{"compound": "copper dialuminide/diamond (001) Schottky junction", "method": "ML-r2SCAN with HSE06 band edges", "remark": "this method failed a lab check", "barrier height ΦBn [eV]": 4.6}
{"compound": "Y3Si5 on AlN(10-10)", "method": "ML-r2SCAN with HSE06 band edges", "remark": "this method failed a lab check", "barrier height ΦBn [eV]": 2.3}
{"compound": "Ta2Co/silicon (110) Schottky junction", "method": "ML-r2SCAN with HSE06 band edges", "remark": "this method failed a lab check", "barrier height ΦBn [eV]": 0.5}
{"compound": "Fe5Si3/silicon (111) Schottky junction", "method": "ML-r2SCAN with HSE06 band edges", "remark": "this method failed a lab check", "barrier height ΦBn [eV]": 0.5}
{"compound": "ScRh/gallium nitride (0001) Schottky junction", "method": "ML-r2SCAN with HSE06 band edges", "remark": "this method failed a lab check", "barrier height ΦBn [eV]": 0.7}
{"compound": "Hf3Ge2 on 4H-SiC(000-1)", "method": "ML-r2SCAN with HSE06 band edges", "remark": "this method failed a lab check", "barrier height ΦBn [eV]": 1.2}
{"compound": "NiP on 4H-SiC(000-1)", "method": "ML-r2SCAN with HSE06 band edges", "remark": "this method failed a lab check", "barrier height ΦBn [eV]": 1.2}
{"compound": "lutetium/F-terminated diamond (110) Schottky junction", "method": "ML-r2SCAN with HSE06 band edges", "remark": "this method failed a lab check", "barrier height ΦBn [eV]": 1.1}
{"compound": "ZrIr2 on SiGe(110)", "method": "ML-r2SCAN with HSE06 band edges", "remark": "this method failed a lab check", "barrier height ΦBn [eV]": 0.6}
{"compound": "NbZn3/AlGaN2 (000-1) Schottky junction", "method": "ML-r2SCAN with HSE06 band edges", "remark": "this method failed a lab check", "barrier height ΦBn [eV]": 2.5}
{"compound": "YGa/aluminum antimonide (110) Schottky junction", "method": "ML-r2SCAN with HSE06 band edges", "remark": "this method failed a lab check", "barrier height ΦBn [eV]": 0.7}
{"compound": "PtSn2/silicon (111) Schottky junction, with S segregation", "method": "ML-r2SCAN with HSE06 band edges", "remark": "this method failed a lab check", "barrier height ΦBn [eV]": 0.6}